Q: What does ML-r2SCAN meta-GGA give for Ca₅Sb₃ on top of AlP (110)?
A: The specific interface energy γ_i is 0.36 J m-2.

Task: estimate the ML-r2SCAN meta-GGA result for Bi on top of AlGaAs₂ (001).
Answer: specific interface energy γ_i 0.70 J m-2

Task: estimate the ML-r2SCAN meta-GGA result for Er5Si3 on InAlAs2(001).
Answer: specific interface energy γ_i -0.75 J m-2

Q: What does ML-r2SCAN meta-GGA give for Nb3Ga2 on c-BN(110)?
A: The specific interface energy γ_i is 3.92 J m-2.

Q: What does ML-r2SCAN meta-GGA give for Yb on top of InGaAs₂ (001)?
A: The specific interface energy γ_i is -2.97 J m-2.

Q: What does ML-r2SCAN meta-GGA give for Pd on top of ZnTe (110)?
A: The specific interface energy γ_i is -0.11 J m-2.

Task: estimate the ML-r2SCAN meta-GGA result for HfGa₃ on top of Si (111).
Answer: specific interface energy γ_i 1.02 J m-2

Q: What does ML-r2SCAN meta-GGA give for HfGa₂ on top of In₂AsP (110)?
A: The specific interface energy γ_i is 0.77 J m-2.